# Estimates from a network trained on simulations for real and hypothetical materials

the GaSb/InSb heterojunction on a (001) In0.25Al0.75Sb substrate was studied in ML-HSE06 + spin-orbit coupling, where its predicted band gap of GaSb equals 0.30 eV.
Al0.625Ga0.375As/InAs0.875Sb0.125 on GaSb(001) was studied in ML-HSE06 + spin-orbit coupling, where its predicted band gap of Al0.625Ga0.375As equals 0.8 eV.